Surrogate-model predictions

When MnTiO₃(0001) (R3̄) covered by MgAl₂Se₄(0001) (R3̄m) is calculated with estimated r2SCAN+rVV10, the interface separation energy is 0.4 J m⁻².

We ran estimated r2SCAN+rVV10 on BaTiSi₃O₉(0001) (P6̄c2) covered by W(110) (Im3̄m) (remark: this method failed a lab check: work of separation) and found that its interface separation energy is 2 J m⁻².

We ran estimated r2SCAN+rVV10 on Nb(100) (Im3̄m) covered by Ti₂InN(0001) (P6₃/mmc) and found that its interface separation energy is 4 J m⁻².

When InSb(110) (F4̄3m) covered by SrTiO₃(110) (Pm3̄m) is calculated with estimated r2SCAN+rVV10, the interface separation energy is 0.5 J m⁻².

We ran estimated r2SCAN+rVV10 on MgPSe₃(0001) (R3̄) covered by AlN(0001)B (P6₃mc) and found that its interface separation energy is 0.7 J m⁻².

We ran estimated r2SCAN+rVV10 on NbN(101̄1) (P6̄m2) covered by YSi₂(101̄0) (P6/mmm) and found that its interface separation energy is 3.1 J m⁻².

We ran estimated r2SCAN+rVV10 on Sr(001) on ZrO2-ended BaZrO3(001) (cubic perovskite structure) (remark: this method failed a lab check: a work of adhesion's change between two substrates) and found that its work of interfacial separation per unit area is 1.4 J m⁻².

We ran estimated r2SCAN+rVV10 on La(111) on KBr(001) (rock salt structure) (remark: this method failed a lab check: a work of adhesion's change between two substrates) and found that its work of interfacial separation per unit area is 0.4 J m⁻².

When CoSi₂(110) (Fm3̄m) covered by W₂B(001) (I4/mcm) is calculated with estimated r2SCAN+rVV10, the interface separation energy is 5.1 J m⁻².

We ran estimated r2SCAN+rVV10 on TiAl(101) on TiB(101) (FeB structure) (remark: this method has passed no lab check, and failed one on pairs that react) and found that its work of interfacial separation per unit area is 3.7 J m⁻².

We ran estimated r2SCAN+rVV10 on MoB₂(101̄4) (R3̄m) covered by NbN(101̄1) (P6̄m2) and found that its interface separation energy is 4.3 J m⁻².

When Ge₄As₂Te₇(0001) (R3̄m) covered by NbGa₃(101) (I4/mmm) is calculated with estimated r2SCAN+rVV10 (remark: this method failed a lab check: work of separation), the interface separation energy is 1.2 J m⁻².

When Fe(110) (Im3̄m) covered by Ti₂O(0001) (P3̄m1) is calculated with estimated r2SCAN+rVV10, the interface separation energy is 5.5 J m⁻².

When PtSb(101̄0) (P6₃/mmc) covered by TaB(001) (Cmcm) is calculated with estimated r2SCAN+rVV10, the interface separation energy is 2.6 J m⁻².

When Al(111) (Fm3̄m) covered by Pd(100) (Fm3̄m) is calculated with estimated r2SCAN+rVV10, the interface separation energy is 4.7 J m⁻².

When TiAl₃(101) (I4/mmm) covered by TbMg(111) (Pm3̄m) is calculated with estimated r2SCAN+rVV10, the interface separation energy is 2.6 J m⁻².

When NdSe(100) (Fm3̄m) covered by Ti₃InN(110) (Pm3̄m) is calculated with estimated r2SCAN+rVV10, the interface separation energy is 2.3 J m⁻².

We ran estimated r2SCAN+rVV10 on Pm-3m NbO(110) on Pm-3m VTc(110) and found that its interface separation energy is 2.8 J m⁻².

We ran estimated r2SCAN+rVV10 on Im-3m W(110) on P63/mmc Zr2InN(10-10) and found that its interface separation energy is 2.4 J m⁻².

We ran estimated r2SCAN+rVV10 on I-42d AgGaTe2(101) on P42/nmc HfO2(101) and found that its interface separation energy is 0.5 J m⁻².

When LaRh₂(111) (Fd3̄m) covered by HgIn(101̄4) (R3̄m) is calculated with estimated r2SCAN+rVV10, the interface separation energy is 2.4 J m⁻².

When Pm-3m ScRh3(110) on R-3m Sr3V2O8(0001) is calculated with estimated r2SCAN+rVV10 (remark: this method failed a lab check: work of separation), the interface separation energy is 1.3 J m⁻².

When Sr₂NBr(0001) (R3̄m) covered by Ag₂SiS₃(101̄) (P2₁/c) is calculated with estimated r2SCAN+rVV10, the interface separation energy is 0.3 J m⁻².

We ran estimated r2SCAN+rVV10 on HfRu(100) (Pm3̄m) covered by Ni₃S₂(101̄1) (R32) and found that its interface separation energy is 3.5 J m⁻².

When YOF(0001) (R3̄m) covered by ThO₂(111) (Fm3̄m) is calculated with estimated r2SCAN+rVV10, the interface separation energy is 1.4 J m⁻².

We ran estimated r2SCAN+rVV10 on P6/mmm ScB2(0001) on P6222 NbGe2(0001) and found that its interface separation energy is 4.1 J m⁻².

When BeTe(110) (F4̄3m) covered by Zn(0001) (P6₃/mmc) is calculated with estimated r2SCAN+rVV10 (remark: this method failed a lab check: work of separation), the interface separation energy is 0.3 J m⁻².

When Ir(110) (Fm3̄m) covered by Tm(0001) (P6₃/mmc) is calculated with estimated r2SCAN+rVV10, the interface separation energy is 5.5 J m⁻².

When Ag₃Sn(100) (Pmmn) covered by LuRh₂(111) (Fd3̄m) is calculated with estimated r2SCAN+rVV10, the interface separation energy is 2.9 J m⁻².

We ran estimated r2SCAN+rVV10 on Be(0001) (P6₃/mmc) covered by Nb₃Se₄(101̄0) (P6₃/m) and found that its interface separation energy is 1.6 J m⁻².

We ran estimated r2SCAN+rVV10 on ScRh₃(100) (Pm3̄m) covered by VN(100) (Fm3̄m) and found that its interface separation energy is 2.9 J m⁻².

We ran estimated r2SCAN+rVV10 on Fm-3m Pb(100) on Pnma YAlO3(100) (remark: this method failed a lab check: work of separation) and found that its interface separation energy is 0.6 J m⁻².